Values estimated by a neural network for real and hypothetical materials (not calculations)

| Compound | Space group | Case | Functional | Ionization potential [eV] |
|---|---|---|---|---|
| BaU2O7 | I4/mmm | (105) surface, from the bulk band edges | ML-r2SCAN+U | 6.54 |
| In3GaS6 | R-3 | (11-20) surface, from the bulk band edges | ML-HSE06 | 7.00 |
| CuAlSi2O6(11-1) | C2/c | from the bulk band edges | ML-r2SCAN | 6.06 |
| CdZnTe2 | P3m1 | (10-11) surface, from the bulk band edges | ML-HSE06 | 5.77 |